Within ML-r²SCAN+rVV10, C14H30N8O4Rh [P-1] is found to have a mean sound speed of 2.17 km/s.

Hf6Co23 [Fm-3m] was studied in ML-DFT (r2SCAN), where its mean sound speed equals 3.26 km/s.

CaSc2O4 [Cmcm] was studied in ML-r²SCAN+U, where its mean sound speed equals 5.33 km/s.

Within ML-DFT (r2SCAN), TaCr10Te2MoPb6 [R3m] is found to have a mean sound speed of 2.14 km/s.

Within ML-DFT (r2SCAN), AgZnErF6 [P1] is found to have a mean sound speed of 2.12 km/s.

Within ML-DFT (r2SCAN), Bi8Ga16MoS31 [P1] is found to have a mean sound speed of 2.17 km/s.

SrFe2In [Pmma] was studied in ML-DFT (r2SCAN), where its mean sound speed equals 2.56 km/s.

Ca10Eu3Zn6Fe10B8 [P4/mmm] was studied in ML-DFT (r2SCAN), where its mean sound speed equals 2.95 km/s.

Within ML-DFT (r2SCAN), Au2Ni2In [Cmmm] is found to have a mean sound speed of 1.92 km/s.

La3Pd2Zn7 [R32] was studied in ML-DFT (r2SCAN), where its mean sound speed equals 1.94 km/s.

Within ML-DFT (r2SCAN), ScNiIrAl [F-43m] is found to have a mean sound speed of 2.35 km/s.

Within ML-DFT (r2SCAN), La3CuAg2 [P4/mmm] is found to have a mean sound speed of 1.80 km/s.